Estimated by a model fitted to DFT

I4/mmm TiAl3(001) on C2/m NbAs2(20-1) by ML-estimated r2SCAN+rVV10 => work of separation 2.9 J m⁻²
tetragonal TaO$_{2}$(110)/B20 PdGa(100) interface by ML-estimated r2SCAN+rVV10 => work of separation 1.2 J m⁻²